crystal & symmetry & case & method & remark & result \\
\hline
wurtzstannite Cu$_2$S$_4$SnZn & - & Al-on-Zn substitution (AlZn) & ML-HSE06 hybrid DFT & further charges may be stable & acceptor ionization energy (0/−) 1.3 eV \\
non-crystalline Cu$_{69}$Zr$_{31}$ & - & - & ML-r2SCAN meta-GGA & a learned potential made the glass; the modulus is about 15% above a fully relaxed glass's & modulus of elasticity 90 GPa \\
orthorhombic LaZn$_3$ & #63 & - & ML-r2SCAN meta-GGA & - & estimated bandgap energy 0.0 eV \\
rhombohedral Ge & #166 & (10$\bar{1}$0)-oriented surface & ML-r2SCAN meta-GGA & - & ΔE_OOH* (r2SCAN) 3.1 eV \\
ML PtS$_2$ in contact with Ru(11$\bar{2}$0) & - & - & ML-r2SCAN+rVV10 & - & energy per unit area to separate the interface into unrelaxed slabs 4.7 J m⁻² \\
ML MoSSe (S side down) in contact with TiN(100) & - & - & ML-r2SCAN+rVV10 & - & energy per unit area to separate the interface into unrelaxed slabs 0.8 J m⁻² \\
hexagonal Ca$_6$Ir$_2$N$_3$Os$_7$ & #189 & (0001)-oriented surface & ML-r2SCAN meta-GGA & - & r2SCAN-calculated oxygen adsorption energy ΔE_O -1.1 eV \\
Ni(001) deposited on LaInO$_3$(001) (orthorhombic perovskite type) & - & - & ML-r2SCAN+rVV10 with HSE06 band edges & - & n-type barrier height 1.5 eV \\
orthorhombic K$_5$NbO$_3$S$_2$ & #57 & - & ML-r2SCAN meta-GGA & without LO-TO splitting & top zone-centre optical mode 824 1/cm \\
hexagonal F$_6$ORa$_4$ & #186 & - & ML-r2SCAN meta-GGA & - & shear modulus 17 GPa \\
LaYZr2Bi4 & P2/m & - & ML-r2SCAN+rVV10 & - & plasma energy 3.4 eV \\
InAs/In$_{0.375}$Al$_{0.25}$Ga$_{0.375}$As$_{0.125}$P$_{0.875}$ heterostructure on MgS$_{0.5}$Se$_{0.5}$(110) & - & - & ML-HSE06 with spin–orbit coupling & this method failed a lab check & ΔE$_c$ (second layer relative to the first layer) 0.7 eV \\
LaN(100) [Fm$\bar{3}$m]/Cs$_2$O(10$\bar{1}$4) [R$\bar{3}$m] stack & - & - & ML-r2SCAN+rVV10 with HSE06 band edges & - & ΔE$_v$ (film relative to the substrate) 1.3 eV \\
hexagonal Ag$_2$Sc & #189 & (11$\bar{2}$1)-oriented surface & ML-r2SCAN meta-GGA & - & ΔE_CO* (r2SCAN) -1.8 eV \\
Ti$_2$N/3C-SiC(001) & - & - & ML-r2SCAN meta-GGA & - & γ$_{int}$ 1.7 J m⁻² \\
NiSi/diamond(111) & - & - & ML-r2SCAN meta-GGA & - & γ$_{int}$ 3.3 J m⁻² \\